Values estimated by a neural network for real and hypothetical materials:

With ML-r2SCAN+rVV10, we obtain for HfMgTlI3Cl2 in #194 a gap slope with pressure of -87 meV/GPa.
Calculations on Co2O(AsO4) in #58 with ML-r2SCAN+U yield a gap slope with pressure of -8 meV/GPa.
With ML-r2SCAN+rVV10, we obtain for Ba2NdAlSe5 in P-1 (remark: 4f levels left out) a gap slope with pressure of -79 meV/GPa.
Calculations on Ra3SrSb2O9 in #2 with ML-r2SCAN meta-GGA yield a gap slope with pressure of 79 meV/GPa.
With ML-r2SCAN+rVV10, we obtain for Sr2Te2S5 in #2 a gap slope with pressure of -74 meV/GPa.
Calculations on Li7Fe3O8 in P-1 with ML-r2SCAN+U yield a gap slope with pressure of -15 meV/GPa.
Calculations on In2SbP in #122 with ML-r2SCAN+rVV10 yield a gap slope with pressure of 103 meV/GPa.
With ML-r2SCAN+rVV10, we obtain for Mg2Cr2S5 in Pmc21 a gap slope with pressure of -2 meV/GPa.
With ML-r2SCAN meta-GGA, we obtain for Sr3Zr2Ge4F30 in P2/m a gap slope with pressure of 37 meV/GPa.
With ML-r2SCAN meta-GGA, we obtain for Sc2TiCu2Te3Se3 in #14 a gap slope with pressure of -30 meV/GPa.
With ML-r2SCAN+rVV10, we obtain for Ba2SmBiTe5 in #36 (remark: 4f levels left out) a gap slope with pressure of -45 meV/GPa.
With ML-r2SCAN meta-GGA, we obtain for LiZnAlF6 in #123 a gap slope with pressure of 32 meV/GPa.